| Crystal | Symmetry | Functional | Remark | Result |
|---|---|---|---|---|
| amorphous P42Sn32S17Ga9 oxide | - | ML-r²SCAN+rVV10 | a learned potential made the glass | ΔE_form -2.05 eV per atom |
| SrAl2SiO6 | C2/c, no. 15 | ML-r2SCAN | - | conduction-band effective mass 0.47 m_e |
| CaTe (100) (Fm-3m)/Y2Ti2O7 (110) (Fd-3m) heterointerface | - | ML-r²SCAN+rVV10 with HSE06 band edges | - | VBO (CaTe − Y2Ti2O7) 3.23 eV |
| Sr9La2Ti12O36 | P3m1, no. 156 | ML-r2SCAN | - | ε_inf 5.59 |